Neural-network predictions for materials that may not exist (not calculations):

Q: What does ML-r²SCAN+rVV10 with HSE06 band edges give for the Mo (110)–Ta₂O₅ (110) interface?
A: The electron barrier is 0.97 eV.

Task: estimate the ML-r²SCAN+rVV10 with HSE06 band edges result for the Ir (111)–LiYF₄ (101) interface.
Answer: electron barrier 5.00 eV

Task: estimate the ML-r²SCAN+rVV10 with HSE06 band edges result for the AgMg (110)–YF₃ (001) interface.
Answer: electron barrier 3.01 eV

Q: What does ML-r²SCAN+rVV10 with HSE06 band edges give for the Pd (111)–MgTiO₃ (0001) interface?
A: The electron barrier is 2.81 eV.

Task: estimate the ML-r²SCAN+rVV10 with HSE06 band edges result for Al(111) on Hf-ended SrHfO3(101) (orthorhombic perovskite structure).
Answer: electron barrier 1.87 eV

Q: What does ML-r²SCAN+rVV10 with HSE06 band edges give for In(101) on Al2SiO5(101) (andalusite structure)?
A: The electron barrier is 2.44 eV.

Task: estimate the ML-r²SCAN+rVV10 with HSE06 band edges result for the La (001)–rutile-type GeO₂ (110) interface.
Answer: electron barrier 0.25 eV

Q: What does ML-r²SCAN+rVV10 with HSE06 band edges give for the CuAu (101)–NaTaO₃ (001) interface?
A: The electron barrier is 0.45 eV.

Q: What does ML-r²SCAN+rVV10 with HSE06 band edges give for W(110) on Ca-ended CaSnO3(010) (orthorhombic perovskite structure)?
A: The electron barrier is 0.04 eV.

Task: estimate the ML-r²SCAN+rVV10 with HSE06 band edges result for the Ag (001)–NaTaO₃ (001) interface.
Answer: electron barrier 0.21 eV

Q: What does ML-r²SCAN+rVV10 with HSE06 band edges give for Cu3Au(111) on ZrO2(−111) (baddeleyite structure)?
A: The electron barrier is 1.62 eV.

Q: What does ML-r²SCAN+rVV10 with HSE06 band edges give for Sn(100) on WO3(010) (monoclinic tungsten trioxide structure)?
A: The electron barrier is 0.01 eV.

Q: What does ML-r²SCAN+rVV10 with HSE06 band edges give for Cd(0001) on ZnF2(110) (rutile structure)?
A: The electron barrier is 0.64 eV.

Q: What does ML-r²SCAN+rVV10 with HSE06 band edges give for the NiAl (110)–NaTaO₃ (120) interface?
A: The electron barrier is 0.03 eV.

Task: estimate the ML-r²SCAN+rVV10 with HSE06 band edges result for Os(0001) on LaPO4(010) (monazite structure).
Answer: electron barrier 3.80 eV

Q: What does ML-r²SCAN+rVV10 with HSE06 band edges give for the Pb (001)–YF₃ (001) interface?
A: The electron barrier is 4.23 eV.

Task: estimate the ML-r²SCAN+rVV10 with HSE06 band edges result for the Cu (001)–CeO₂ (110) interface.
Answer: electron barrier 0.91 eV

Q: What does ML-r²SCAN+rVV10 with HSE06 band edges give for the Au (001)–rutile-type GeO₂ (101) interface?
A: The electron barrier is 0.64 eV.

Task: estimate the ML-r²SCAN+rVV10 with HSE06 band edges result for Ni(111) on LaOBr(001) (matlockite structure).
Answer: electron barrier 1.44 eV

Task: estimate the ML-r²SCAN+rVV10 with HSE06 band edges result for the NiAl (110)–Ta₃N₅ (110) interface.
Answer: electron barrier 0.38 eV

Q: What does ML-r²SCAN+rVV10 with HSE06 band edges give for the V (110)–Sc₂O₃ (110) interface?
A: The electron barrier is 1.29 eV.

Task: estimate the ML-r²SCAN+rVV10 with HSE06 band edges result for the CoAl (110)–SrHfO₃ (001) interface.
Answer: electron barrier 2.00 eV

Task: estimate the ML-r²SCAN+rVV10 with HSE06 band edges result for the Pt (001)–rutile-type TiO₂ (100) interface.
Answer: electron barrier 0.59 eV

Task: estimate the ML-r²SCAN+rVV10 with HSE06 band edges result for the Mo (110)–baddeleyite-type ZrO₂ (−111) interface.
Answer: electron barrier 1.38 eV